Rough figures, taken from calculations and perturbed at random

crystal & case & functional & remark & result \\
\hline
silicon & Pt on the Si sublattice paired with the H_i defect at nearest-neighbour distance & approximate HSE06 & - & reaction energy gain for Pt_Si(0) + H_i(+1) → Pt_Si–H_i(+1) 1.41 eV \\
β-Ga2O3 & substitutional Ti on the Ga site directly beside an interstitial O atom & approximate HSE06 & - & +2/+1 thermodynamic level (from VBM) 0.76 eV \\
α-quartz SiO2 & nearest-neighbour configuration of a vacancy on the O sublattice and F on the O sublattice & approximate HSE06 & F_O–v_O(+3) may not be converged & binding energy (positive if they attract) (F_O(+1) + v_O(+2) → F_O–v_O(+3)) -0.55 eV \\
Hf0.5Zr0.5O2 in hafnia's polar orthorhombic form, with Hf and Zr in alternate (001) planes & N on O's site next to Y on Zr's site & approximate HSE06 & - & thermodynamic +3/+2 level above the valence band 1.65 eV \\
4H-SiC & Cl_C substitution next to an extra, interstitial O atom & approximate HSE06 & - & binding energy in the neutral charge state 2.97 eV \\
monoclinic HfO2 & single Ca atom replacing Hf in the first coordination shell of the O vacancy & approximate HSE06 & - & ε(-1/-2) measured down from the conduction band edge 0.79 eV \\